MgCu3B2 in Cccm by ML-r2SCAN → room-temperature resistivity 12.3 μΩ-cm